| Compound | Space group | Case | Method | Result |
|---|---|---|---|---|
| Rb₂KAlH₆ | P4/mmm | - | ML-HSE06 hybrid DFT | optical permittivity ε_opt 2.92 |
| Y₂Zr₄O₁₁(011) surface | Cm | - | ML-r2SCAN meta-GGA | surface energy 1.12 J/m2 |
| MgPt₇Sn₂P₂ | I4/mmm | - | ML-r2SCAN meta-GGA | B_0 156 GPa |
| MgNiPd₂F₈(103) surface | P4̄2₁m | from the bulk band edges | ML-r2SCAN+U | ionization potential (IP) 7.28 eV |